Approximate values: calculated results with some random noise added.

Modelling SnS on WTeS with approximate r2SCAN+rVV10 with HSE06 band edges, one finds that the CBO (SnS − WTeS) is 0.95 eV.
The approximate r2SCAN+rVV10 with HSE06 band edges value of the CBO (Mo0.25W0.75S2 − WTeSe) for W0.75Mo0.25S2/WTeSe bilayer is about -0.34 eV.
Within the approximate r2SCAN+rVV10 with HSE06 band edges approximation, the CBO (MoSeTe − MoTeS) for MoSeTe/MoTeS bilayer (remark: unreliable, as it has next to no gap) takes the value 1.48 eV.
In the case of MoTe2/MgPSe3 bilayer, the CBO (MoTe2 − MgPSe3) from approximate r2SCAN+rVV10 with HSE06 band edges is 0.09 eV.
Method: approximate r2SCAN+rVV10 with HSE06 band edges; property: CBO (PtTe2 − Mo0.5W0.5Se2); structure: PtTe2/W0.5Mo0.5Se2 bilayer; value: -0.69 eV.
For W0.5Mo0.5S2/PtTeSe bilayer, the CBO (Mo0.5W0.5S2 − PtTeSe) expected from approximate r2SCAN+rVV10 with HSE06 band edges is 0.3 eV.
For a system consisting of PtSSe/WSeTe bilayer, the approximate r2SCAN+rVV10 with HSE06 band edges CBO (PtSSe − WSeTe) is about -0.9 eV.
The approximate r2SCAN+rVV10 with HSE06 band edges CBO (Mo0.75W0.25S2 − WTeS) for W0.25Mo0.75S2/WTeS bilayer is 0.74 eV.
Approximate r2SCAN+rVV10 with HSE06 band edges | PtTeS/HfSe2 bilayer | CBO (PtTeS − HfSe2) | -0.39 eV
The approximate r2SCAN+rVV10 with HSE06 band edges value of the CBO (ZrSeS − PtTe2) for ZrSeS/PtTe2 bilayer (remark: unreliable, as it has next to no gap) is about -0.63 eV.
Approximate r2SCAN+rVV10 with HSE06 band edges predicts the CBO (ZrSeS − WTe2) for ZrSeS/WTe2 bilayer (remark: unreliable, as it has next to no gap) to be about -1.5 eV.
At the approximate r2SCAN+rVV10 with HSE06 band edges level, the CBO (SnS − BiI3) for SnS on BiI3 is 1.71 eV.
Applied to PtSTe/PtSe2 bilayer, approximate r2SCAN+rVV10 with HSE06 band edges gives the CBO (PtSTe − PtSe2) as 0.26 eV.
